A fitted model's guesses for real and hypothetical materials (not calculations)

Calculations on La16BeGe7Ru16 [#8] with ML-r²SCAN yield a predicted band gap of 0.0 eV.
Calculations on Mg2AuSbO6 [P42/mmc] with ML-r²SCAN+rVV10 yield a predicted band gap of 1.6 eV.
Calculations on AgRhSnS4 [#74] with ML-r²SCAN yield a predicted band gap of 1.0 eV.
With ML-r²SCANh, we obtain for NaAlSe2 [#33] a predicted band gap of 4.0 eV.